Machine-learning estimates, not calculations

Crystal; Functional; Remark; Work of separation [J/m²]
Sc2C(0001) (P-3m1)/In(110) (I4/mmm); ML-predicted r2SCAN+rVV10; -; 2.3
LiZn(110) (Fd-3m)/SrGa4(112) (I4/mmm); ML-predicted r2SCAN+rVV10; -; 1.6
CuAu3(110) (Pm-3m)/Bi2MgO6(110) (P42/mnm); ML-predicted r2SCAN+rVV10; this method failed a lab check: work of separation; 2
HfRu(110) (Pm-3m)/Co(110) (Fm-3m); ML-predicted r2SCAN+rVV10; -; 3.9
LaInO3(100) (Pnma)/LaScO3(100) (Pnma); ML-predicted r2SCAN+rVV10; -; 2.8
CoAl(110) bonded to Ta-ended tungsten carbide-structured TaN(0001); ML-predicted r2SCAN+rVV10; this method has passed no lab check, and failed one on pairs that react; 5.1
Al(100) (Fm-3m)/MoO2(101) (P42/mnm); ML-predicted r2SCAN+rVV10; -; 2.4
I4/mmm Gd2BiO2(101) on P-6m2 InSe(0001); ML-predicted r2SCAN+rVV10; this method failed a lab check: work of separation; 0.6
Fm-3m Pt(100) on P63/mcm Sc5Si3(10-10); ML-predicted r2SCAN+rVV10; -; 5.4
Co2B(101) (I4/mcm)/SiB3(110) (Imma); ML-predicted r2SCAN+rVV10; this method failed a lab check: work of separation; 3.6
Ti(10-11) (P63/mmc)/CdSe(10-10) (P63mc); ML-predicted r2SCAN+rVV10; this method failed a lab check: work of separation; 2.1
WSi2(101) (I4/mmm)/Ge2As2Te5(0001) (P-3m1); ML-predicted r2SCAN+rVV10; this method failed a lab check: work of separation; 0.9